Estimates from a network trained on simulations:

Crystal & Space group & Functional & Phonon-limited resistivity at 300 K [μΩ cm] \\
\hline
Ac3SiO2 & Immm & ML-DFT-r2SCAN & 39.8 \\
As1 Ni5 & P6/mmm, hexagonal & ML-DFT-r2SCAN & 14.9 \\
Fe3 Si1 Y2 & P6$_3$/mmc, hexagonal & ML-DFT-r2SCAN & 80 \\
Al3 In2 Mg27 Tc2 & I$\bar{4}$, tetragonal & ML-DFT-r2SCAN & 36.5 \\
LaPd2PtH & P4mm & ML-DFT-r2SCAN & 9.8 \\
Hf2 N6 Sc1 Ti1 Y2 & R$\bar{3}$m, rhombohedral & ML-DFT-r2SCAN & 25.0 \\
B4 Co1 Sc1 & Pbam, orthorhombic & ML-DFT-PBEsol & 31.7 \\
Ta6SiNi2Te14 & P-43m & ML-DFT-r2SCAN & 179 \\
B1 Mg2 Pt6 & Fm$\bar{3}$m, cubic & ML-DFT-r2SCAN & 20.4 \\
Ca2 N5 Nb5 P1 & I4/mmm, tetragonal & ML-DFT-PBEsol & 42.8 \\
NiS & I41/amd & ML-DFT-PBEsol & 25.2 \\
MnFeB2 & I41md & ML-DFT-r2SCAN & 23.2 \\
Zr2InSb2 & P4/mbm & ML-DFT-r2SCAN & 71 \\
SnGeAs6Pd11 & P213 & ML-DFT-r2SCAN & 68 \\
Mg4 Na1 Ti1 & Pmma, orthorhombic & ML-DFT-PBEsol & 42.0 \\
Al22 Au6 Ga2 Sc1 Zr9 & P6$_3$mc, hexagonal & ML-DFT-r2SCAN & 40.3 \\
Cu1 La4 Ni1 Y4 & I$\bar{4}$m2, tetragonal & ML-DFT-r2SCAN & 155 \\
In2 Ir1 & P31m, trigonal & ML-DFT-r2SCAN & 19.7 \\
P1 Sn2 Zn1 & P4/nmm, tetragonal & ML-PBEsol + SOC & 19.7 \\
Co4 In5 Si2 Te5 Tl3 & R3m, rhombohedral & ML-DFT-r2SCAN & 103 \\
Cr4 Ir3 N2 & Pbam, orthorhombic & ML-DFT-r2SCAN & 38.0 \\
Nb2CuAs & P21/m & ML-DFT-r2SCAN & 36.6 \\
Ge3 Y4 Zn1 & Pmm2, orthorhombic & ML-DFT-r2SCAN & 51 \\
B4 Nb1 Sc1 & P6/mmm, hexagonal & ML-DFT-r2SCAN & 7.3 \\